Calculated results with some random noise added

compound	symmetry	case	method	remark	result
2H-AlN	-	C substituting for N in the first coordination shell of one Zn atom in place of a host Al atom	approximate HSE06	C_N–Zn_Al(+4) can rearrange into a lower defect; C_N–Zn_Al(+4) may not be converged; C_N–Zn_Al(+3) has rearranged away from the named sites	ε(+4/+3) − E_V 1.12 eV
wurtzite GaN	-	complex of F on the N site and a Sc atom occupying a Ga site	approximate HSE06	-	ε(+2/0) − E_V 2.49 eV
Hf0.5Zr0.5O2 in hafnia's polar orthorhombic form, with Hf and Zr in alternate (001) planes	-	Al-on-Zr substitution in the first coordination shell of the Y-on-Zr substitution	approximate HSE06	-	ε(0/-2) − E_V 1.22 eV
zinc-blende SiC	-	Si vacancy with the N-on-C substitution as its nearest neighbour	approximate HSE06	-	ε(+1/0) referenced to the valence band edge 0.09 eV
monoclinic HfO2	P21/c	W-on-Hf substitution in the first coordination shell of C on the O sublattice	approximate HSE06	the host may rearrange around C_O–W_Hf(+8); C_O–W_Hf(+8) may not be converged; the host may rearrange around C_O–W_Hf(+7); C_O–W_Hf(+7) may not be converged; C_O–W_Hf can rearrange into a lower defect	+8/+7 level relative to the VBM 1.18 eV
zinc-blende InP	F-43m	nearest-neighbor pair of a H interstitial and substitutional Sn on the In sublattice	approximate HSE06	-	location of ε(+2/0) above the valence band edge 1.21 eV
baddeleyite (ZrO2)	-	substitutional Ge on the Zr sublattice next to N substituting for O	approximate HSE06	-	location of ε(-1/-3) above the valence band edge 4 eV
cubic diamond (C)	-	nearest-neighbor pair of sulfur substituting for carbon and a P_C substitution	approximate HSE06	-	+1/-1 ionization level above the VBM 4.15 eV